Machine-learning estimates, not calculations

formula & space group & system & functional & result \\
\hline
o-HfO2 & Pca21 & F_i-N_i pair & ML-predicted HSE06 & fixed-charge binding energy (q = -2) 0.22 eV \\
α-Al2O3 & - & C replacing an Al atom beside B on the Al site & surrogate HSE06 & binding energy of the -3 complex 1.27 eV \\
4H-SiC & - & vacancy on the Si sublattice and a single Cr interstitial on neighbouring sites & ML-HSE06 & energy released by the reaction v_Si(-2) + Cr_i(+1) → v_Si–Cr_i(-1) 4.74 eV \\
wurtzite GaN & - & V_Ga-V_Ga complex & ML-HSE06 & binding energy (positive if they attract) (Fermi level at the valence band's top) 0.63 eV \\